# Learned estimates of DFT results (not calculations)

1. interface of La0.5Bi0.5LuO3 with NaTa0.25Nb0.75O3 (substrate: LaInO3(001)): an ML model of a dielectric-dependent hybrid with spin–orbit coupling (remark: this method failed a lab check) conduction band step from the first layer to the second layer -1.5 eV
2. orthorhombic BiGaO3 (space group Pnma): ML-HSE06 predicted Eg 3.7 eV
3. triclinic Cs4At2IBr3 (space group P-1): ML-r²SCAN+rVV10 hole effective mass 5 m0
4. triclinic Rb2Pu4Cr2AtS2Br13 (space group P-1): ML-r²SCAN+rVV10 predicted Eg 0.5 eV
5. Rh, dilute solid solution of zinc: ML-r²SCAN heat of solution ΔH_sol from the pure element -0.6 eV
6. orthorhombic PrCuGa (space group Pnma), (1 0 1)-oriented surface: ML-r²SCAN E_vac − EF 2.6 eV
7. NaTeSn2 (space group P212121): ML-r²SCAN bulk modulus B 23 GPa
8. monoclinic Rb2CaSrH6 (space group Cc), (1 1 0)-oriented surface: ML-r²SCAN surface formation energy 0.3 J/m^2